Approximate values: calculated results with some random noise added.

For the O–Zr complex (O(i)–Zr(Hf)) in HfO2 (Pca21), the E_b for neutral pair from neutral constituents (positive = bound) expected from approximate HSE is 0.2 eV.
Within approximate r²SCAN, the E_m in the (0 0 1) plane for the Ti–vacancy pair moving on the Be sublattice in BeO (P63mc, wurtzite, q = 0) comes to 2.34 eV.
With exchange and correlation described by approximate r2SCAN+rVV10 with HSE06 band edges, the VBM of the bottom layer relative to the top layer for 1L-GeBi2Te4/1L-Bi2Te2Se (remark: this method failed a lab check: barrier for holes) is about -0.69 eV.
Within approximate r²SCAN, the E_b for B(Si)¹⁻ + Sc(Si)¹⁻ ⇌ (B(Si)–Sc(Si))²⁻ (positive = bound) for the Sc–B complex (Sc(Si)–B(Si)) in 4H-SiC (P63mc) comes to -0.68 eV.
The predicted (1-/0) CTL below the CBM for S on C's site next to Sn on C's site in C (Fd-3m) (remark: S_C–Sn_C(0) has rearranged away from the named sites; the host may rearrange around S_C–Sn_C(0); S_C–Sn_C(0) may not be converged; S_C–Sn_C(-1) has rearranged away from the named sites; the host may rearrange around S_C–Sn_C(-1); S_C–Sn_C(-1) may not be converged), using approximate HSE, is about 2.33 eV.
In this work, the E_b for neutral pair from neutral constituents (positive = bound) for the Se–P complex (Se(P)–P(In)) in cubic InP (F-43m) at the approximate HSE level is 1.47 eV.
Within the approximate HSE approximation, the E_m in the (0 0 1) plane for Sn(i) diffusion in La2O3 (P-3m1, hexagonal, q = +4) takes the value about 1.2 eV.
Applied to N(i) diffusion in TiSi2 (Fddd, C54), approximate r²SCAN gives the migration energy along [0 1 1] as 0.7 eV.
Property: ΔE_seg (bulk Si → interface); system: Na as an interstitial at the interface of Si0.5Ge0.5 on Si(111) (1.95×10¹⁴ per cm²) (remark: the alloy is an ordered stand-in); approximate r²SCAN value: -0.2 eV.
With exchange and correlation described by approximate HSE, the E_b for neutral pair from neutral constituents (positive = bound) for a vacancy of O next to interstitial H in rutile SnO2 (P42/mnm) (remark: the atom fills the vacancy) is about 0.9 eV.
System: interstitial H next to interstitial H in beta-Si3N4 (P63/m); functional: approximate HSE; E_b for neutral pair from neutral constituents (positive = bound): about 4.7 eV.
Estimated ΔE relative to the closest pair (lowest found, q = +1, d = 4.54 Å) for the W–Sc complex (W(Hf)–Sc(Hf)) in monoclinic HfO2 (approximate r²SCAN): 0.1 eV.
Result for the H–O complex (H(i)–O(N)) in beta-Si3N4 (remark: the host may rearrange around O_N–H_i(-4); some electrons of O_N–H_i(-4) may be the host's own; O_N–H_i(-4) may not be converged; the host may rearrange around O_N(-3); some electrons of O_N(-3) may be the host's own), approximate r²SCAN level, E_b for O(N)³⁻ + H(i)¹⁻ ⇌ (O(N)–H(i))⁴⁻ (positive = bound): about -0.86 eV.
In the case of Ga substituting for Ge or Si at the Si0.5Ge0.5/Si(110) heterointerface (0.6×10¹⁴ atoms/cm²) (remark: the alloy is an ordered stand-in), the ΔE_seg (bulk Si → interface) from approximate r²SCAN is -0.23 eV.
